Surrogate-model predictions

We ran ML-DFT-HSE06 on a complex of a zirconium-for-gallium substitution and a molybdenum-for-gallium substitution in β-gallium oxide [C2/m] and found that its E_b (isolated defects minus complex) for neutral pair from neutral constituents is 0.08 eV.